Estimates, from a fitted model

# ML-estimated band gap [electron volts]; ML-estimated Young modulus [GPa]
Sr2TlCu0.95Zn0.05O5.24: 1.5 110
Al3CuTe5: 2.1 54
SrPd(IO3)4: 1.9 43
Cd0.01Ga0.99P0.99Se0.01: 2.3 130
In2SiPbSe6: 1.8 41
Ru0.97Pt0.03SO5: 1.3 90
PrAgTe2: 1.1 57
I4/m Cu4SrO5: 1.0 100
Pt(BrO3)2: 2.4 46
CsSnAsS5: 2.3 27
CaO0.95S0.05: 6.2 180
CeSeF: 2.1 110
Gd2TiCuO6: 2.0 190
Bi2.8La1.2Ti3O12: 3.6 150
La0.5Ce0.5CuS2: 1.6 90
SrNbO2As: 0.8 140
Ba4CN4: 1.9 40
Al0.64In0.13Ga0.2162La0.0138N: 4.1 260
CaTbFeS4: 1.2 67
Cu4Cd(GeSe3)2: 1.1 63
CaGd0.12Eu1.88Ba2O6: 3.5 130
Fm-3m CsTl0.8232Al0.0168O3: 2.3 33
Ca0.75Eu0.25S: 2.6 90
Ge0.1Te0.2Se0.8Pb0.9: 0.25 62